Estimates for ideal, clean interfaces

tetragonal NbP (001) grown on B32 LiGa (110) | ML-r2SCAN+rVV10 | work of separation: 2.73 J/m²
MAX-phase V2GaC (0001) grown on palmierite-type Sr3V2O8 (01-12) | ML-r2SCAN+rVV10 (remark: this method failed a lab check: work of separation) | work of separation: 1.5 J/m²
rhombohedral B (01-12) grown on NaCl-type KI (100) | ML-r2SCAN+rVV10 | work of separation: 0.53 J/m²
Pm-3m VTc(111) on Pmmn Cu3Sn(021) | ML-r2SCAN+rVV10 | work of separation: 3.74 J/m²